Calculated results with some random noise added

Within approximate hybrid DFT (HSE06), F at the O position paired with Sn at the Hf position (F(O)–Sn(Hf)) in m-hafnium(IV) oxide is found to have a transition level (+/-) above E_v of 4.45 eV.
Within approximate hybrid DFT (HSE06), Si on the N site paired with Ti at the Si position (Si(N)–Ti(Si)) in β-trisilicon tetranitride (space group P6_3/m) is found to have a transition level (0/2-) above E_v of 3.81 eV.